Machine-learning estimates, not calculations

## SiC₂N₄(110) on copper aluminum disulfide (110)
estimated r2SCAN+rVV10 results
work of separation: 0.4 J m-2

## P-6m2 TaN(10-10) on Pm-3m YPd3(111)
estimated r2SCAN+rVV10 results
work of separation: 2.2 J m-2

## FeCo(110) on ZrCoBi(110)
estimated r2SCAN+rVV10 results
remark: this method failed a lab check: work of separation
work of separation: 3.2 J m-2

## Pmc21 AlGaN2(100) [wurtzite (11-20)] on Pnna BiTaO4(010)
estimated r2SCAN+rVV10 results
work of separation: 1.8 J m-2

## I4/mmm TiAl3(001) on Fd-3m Si(100)
estimated r2SCAN+rVV10 results
remark: this method failed a lab check: work of separation
work of separation: 3.8 J m-2

## titanium aluminide (001) on SrMg₂Sb₂(0001)
estimated r2SCAN+rVV10 results
remark: this method failed a lab check: work of separation
work of separation: 2 J m-2

## Al₃Sc(111)/CrB-type tantalum monoboride (101)
estimated r2SCAN+rVV10 results
remark: this method has passed no lab check, and failed one on pairs that react
work of separation: 3.4 J m-2

## iridium monosilicide (101) on niobium(100)
estimated r2SCAN+rVV10 results
work of separation: 4.4 J m-2